Surrogate-model predictions

ML-HSE06 hybrid DFT gives a magnesium dopant on a silicon site complexed with a barium dopant on a silicon site in alpha-quartz silica (P3₂21) a pairing energy for (Ba_Si-Mg_Si)′′′′ formed from Ba_Si′′ + Mg_Si′′ (isolated defects minus complex) of -2 eV.